* Bi2Te3 monolayer in contact with Sn(101): ML-r2SCAN+rVV10 with HSE06 band edges (remark: this method failed a lab check) electron barrier -0.7 eV
* Se-Ge glass (22 at.% Ge, balance Se): an ML model of a learned potential density 3.9 g/cm³
* (100) monoclinic CaAlSiN3 surface in P2_1, from the bulk band edges: ML-DFT (r2SCAN) ionization potential 3.7 eV
* amorphous Ga11Te61Se28: ML-r2SCAN+D3 (remark: a learned potential made the glass) predicted gap without tail states 1.0 eV
* (010) monoclinic La3Ti9Sb2Te7 surface in P2_1/m: ML-r2SCAN+D4 work function 3.6 eV
* orthorhombic Ti7As2S2 in Immm: ML-DFT (r2SCAN) plasma frequency 2.4 eV
* CdS in P3221, Li on Cd's site: an ML model of the study of a defect (r2SCAN+rVV10, against HSE06's band edges) (remark: further charges may be stable) defect's formation energy in mid-gap, under the growth that favours it 0.4 eV
* triclinic ScTi8Nb8Sb7O48 in P1: ML-DFT (r2SCAN) mean electron mass 5 electron masses